Machine-learning estimates for real and hypothetical materials (not calculations).

Calculations on monoclinic KBa₂Na₂O₆ (No. 4) with ML-DFT-HSE06 yield a predicted energy gap of 2.6 eV. With ML-DFT-HSE06, we obtain for monoclinic CuHg₅Cl₁₂ (No. 12) a predicted energy gap of 3.0 eV. With ML-DFT-HSE06, we obtain for tetragonal LaSnAs (No. 129) a predicted energy gap of 0.0 eV. With ML-DFT-HSE06, we obtain for monoclinic CaTmAlGeN₄ (No. 4) (remark: 4f levels left out) a predicted energy gap of 4.0 eV. Calculations on rhombohedral Cd₃Te₈ (No. 148) with ML-DFT-HSE06 yield a predicted energy gap of 1.0 eV. Calculations on C22H40N2O4 (P-1) with ML-DD-RSH-CAM with spin-orbit coupling yield a predicted energy gap of 7.6 eV. With ML-DFT-HSE06, we obtain for triclinic CdZn₄Be₃Se₈ (No. 1) a predicted energy gap of 3.1 eV. Calculations on K2LaAlO4 (I-42m) with ML-DFT-HSE06 yield a predicted energy gap of 5.3 eV. With ML-DFT-HSE06, we obtain for monoclinic Bi₃SeS₂O₁₂F₃ (No. 12) a predicted energy gap of 5.3 eV. Calculations on tetragonal Hf₅Ti₁₁O₃₂ (No. 119) with ML-DFT-HSE06 yield a predicted energy gap of 3.9 eV. Calculations on tetragonal K₄P₂₁Cl (No. 139) with ML-DFT-HSE06 yield a predicted energy gap of 2.5 eV. With ML-DD-r2SCANH with spin-orbit coupling, we obtain for monoclinic CaBi₄Se₄O₄ (No. 15) a predicted energy gap of 0.9 eV. With ML-DD-RSH-CAM with spin-orbit coupling, we obtain for hexagonal InGaSe₃ (No. 169) a predicted energy gap of 2.6 eV. With ML-DFT-HSE06, we obtain for rhombohedral BaNiF₄ (No. 166) a predicted energy gap of 6.4 eV. With ML-DFT-HSE06, we obtain for trigonal CaMgZnBi₂ (No. 156) a predicted energy gap of 0.3 eV. With ML-DFT-HSE06, we obtain for rhombohedral YGa₃O₆ (No. 161) a predicted energy gap of 4.5 eV. With ML-DD-RSH-CAM with spin-orbit coupling, we obtain for tetragonal Cs₄Si₇B₉S₂₃ (No. 122) a predicted energy gap of 3.2 eV. With ML-DFT-HSE06, we obtain for cubic Y₃MoH₁₂W₂ (No. 223) a predicted energy gap of 0.0 eV. With ML-DFT-HSE06, we obtain for monoclinic V₁₁As₃O₁₈F₂₁ (No. 3) a predicted energy gap of 2.4 eV. With ML-DFT-HSE06, we obtain for monoclinic Ta₄Pd₃S₁₆ (No. 12) a predicted energy gap of 0.0 eV. With ML-DFT-HSE06, we obtain for monoclinic K₃Ba₂USe₆ (No. 12) a predicted energy gap of 2.3 eV. Calculations on trigonal CsLiPbCl₆ (No. 149) with ML-DFT-HSE06 yield a predicted energy gap of 3.0 eV. Calculations on monoclinic In₂ZnP₂S₆ (No. 15) with ML-HSE06+D3 yield a predicted energy gap of 2.3 eV. With ML-DFT-HSE06, we obtain for cubic SnPbBr₄ (No. 226) a predicted energy gap of 3.0 eV.